Estimates, from a fitted model

compound | ML-estimated transverse sound speed [km s⁻¹]
AlGaTe3 1.8
Nd3FeInO7 2.8
Pr0.9La0.1 1.5
TiZnSb2Rh2 2.5
SrTl2Br4 1.2
CrSe0.9S0.1 2.0
BiHgCuSe3 1.4
Hf2AlC0.25N0.75 3.3
Ca2Se2F3 2.4
WPdAgSe6 1.4
FeLu2SeBr13 1.3
SnCoTe 2.7
Ba0.92Ni4Sb4.24Sn7.76 2.3
Al8K2S13 2.7
SrFe1.9Ni0.1As2 2.4
RuCe2B10 4.8
VFe2Se4 1.9
Cs2O5 1.3
LaGe2 2.0
Al4Se3 2.7
Cu0.73Mn0.27 2.5
Mn2CS [P63/mmc] 3.6
Sr0.05Er0.95 1.7
TlInSe3 1.4